Surrogate-model predictions

## Sb(01-15) [R-3m] deposited on Pt₃Ge(211) [I4/mcm]
surrogate r2SCAN+rVV10 results
separation work: 1.76 J m-2

## YB₄(001) [P4/mbm] deposited on Pd₄S(001) [P-42₁c]
surrogate r2SCAN+rVV10 results
separation work: 4.33 J m-2

## Ti₂InN(0001) [P6₃/mmc] deposited on LaRh₂(111) [Fd-3m]
surrogate r2SCAN+rVV10 results
separation work: 3.2 J m-2

## Ca₃WO₆(10-1) [P2₁/c] deposited on CdTe(110) [F-43m]
surrogate r2SCAN+rVV10 results
separation work: 0.53 J m-2

## Th(111) [Fm-3m] deposited on TaP(101) [I4₁md]
surrogate r2SCAN+rVV10 results
separation work: 3.56 J m-2

## Ru(10-11) [P6₃/mmc] deposited on ZrSi₂(021) [Cmcm]
surrogate r2SCAN+rVV10 results
separation work: 4.91 J m-2

## BaZrN₂(001) [P4/nmm] deposited on Ag₂SiS₃(001) [P2₁/c]
surrogate r2SCAN+rVV10 results
separation work: 0.75 J m-2

## NiB(110) [Cmcm] deposited on TiSi₂(111) [Fddd]
surrogate r2SCAN+rVV10 results
separation work: 3.54 J m-2

## YSi₂(11-20) [P6/mmm] deposited on Ru₅Si₃(010) [Pbam]
surrogate r2SCAN+rVV10 results
separation work: 3.37 J m-2

## ZrH₂(101) [I4/mmm] deposited on MgV₂O₆(001) [C2/m]
surrogate r2SCAN+rVV10 results
remark: this method failed a lab check: work of separation
separation work: 1.41 J m-2

## YF₃(010)–Ca(111) interface
surrogate r2SCAN+rVV10 results
remark: this method failed a lab check: a work of adhesion's change between two substrates
ideal work of separation (W_sep): 0.57 J m-2

## MgAu(111) [Pm-3m] deposited on RuAl₂(001) [Fddd]
surrogate r2SCAN+rVV10 results
remark: this method failed a lab check: work of separation
separation work: 2.43 J m-2

## P42/mnm SnO2(100) on R-3m CdCN2(11-20)
surrogate r2SCAN+rVV10 results
separation work: 0.63 J m-2

## P63mc ZnS(10-10) [4H polytype] on Pnma ThS2(001)
surrogate r2SCAN+rVV10 results
separation work: 0.7 J m-2

## YCu₅(10-10) [P6/mmm] deposited on Ag(110) [Fm-3m]
surrogate r2SCAN+rVV10 results
separation work: 2.38 J m-2

## Pt₂Si₃(0001) [P6₃/mmc] deposited on Zr₃AlN(021) [Cmcm]
surrogate r2SCAN+rVV10 results
separation work: 3.69 J m-2